crystal	space group	theory	result
FrCrF6	P-1	ML-r²SCAN	high-frequency dielectric constant ε∞ (r2SCAN) 2.69
HgAs2O6	P-31m, #162	ML-r²SCAN	high-frequency dielectric constant ε∞ (r2SCAN) 4.34
Ba9Zr8SnO27	P-31m, #162	ML-r²SCAN	high-frequency dielectric constant 4.43
Sc6WO12	R-3	ML-HSE06, on the structure from r2SCAN+rVV10	optical dielectric constant ε∞ calculated with HSE06 4.46
YAl2InWN6	R3, #146	ML-HSE06, on the structure from r2SCAN	optical dielectric constant ε∞ calculated with HSE06 5.42
ZrOTe	P213, #198	ML-HSE	high-frequency dielectric constant 10.0
Rb2BiSbTe8S10	P-1	ML-r²SCAN	high-frequency dielectric constant ε∞ (r2SCAN) 8.5
La2TeS2	Immm, #71	ML-r2SCAN and r2SCAN+rVV10	high-frequency dielectric constant 5.90
CsGaS2	R-3m	ML-HSE	high-frequency dielectric constant 4.03
TlPuVO6	C2	ML-r2SCAN+U	high-frequency dielectric constant 4.79
AlCrSbO6	P42nm	ML-r2SCAN+U and HSE06	high-frequency dielectric constant 4.99
Mg3ZnGe4Sb6P2	C2, #5	ML-r2SCANh	high-frequency dielectric constant 11.8